Machine-learning estimates, not calculations

Formula & Symmetry & System & Method & Remark & Result \\
\hline
4H-SiC & - & S_Si substitution paired with substitutional titanium on the carbon sublattice & surrogate HSE06 & - & E_B (neutral) 1.59 eV \\
wurtzite AlN & - & Ga on Al's site next to Mn on Al's site & ML-predicted HSE06 & - & energy lowering upon pairing, Ga_Al(0) + Mn_Al(0) → Ga_Al–Mn_Al(0) 0.01 eV \\
wurtzite GaN & - & Be interstitial directly beside the N monovacancy & ML-estimated HSE06 & - & binding energy (positive if they attract) (v_N(+1) + Be_i(+2) → v_N–Be_i(+3)) -0.49 eV \\
polar orthorhombic HfO2 & - & C-on-O substitution adjacent to the Li_i defect & surrogate HSE06 & - & pair binding energy for a Fermi level at mid-gap 0.73 eV \\
Y2O3 & Ia-3 & B_int, q = +3, bixbyite & ML-r2SCAN & - & long-range migration barrier 2 eV \\
β-Ga2O3 & - & Hf atom occupying a Ga site beside Fe at a Ga site & ML-predicted HSE06 & - & binding energy (Fermi level at the host's own trapped hole's level) -0.34 eV \\
sapphire (Al2O3) & - & N atom at an interstitial site beside Zn replacing an Al atom & surrogate HSE06 & shallow levels aren't counted & E(0/-1) − E_VBM 3.39 eV \\
cubic diamond (C) & - & C interstitial next to vanadium at an interstitial site & ML-DFT-HSE06 & - & binding energy (positive if they attract) (Fermi level at the conduction band's bottom) 5.04 eV \\
InGaZnO4 & P2/m & migration of interstitial iron, ordered crystalline, charge 0 & ML-predicted r2SCAN & - & migration barrier 0.55 eV \\
wurtzite ZnO & P63mc & Ba_Zn substitutional defect immediately neighbouring one Ge atom in place of a host Zn atom & ML-HSE06 & shallow levels aren't counted & transition level above valence band (+2/+1) 2.37 eV \\
diamond cubic Si & Fd-3m & Pd on Si's site next to interstitial Cu & ML-predicted HSE06 & - & charge-conserving binding energy for Pd_Si(0) + Cu_i(+1) → Pd_Si–Cu_i(+1) 0.5 eV \\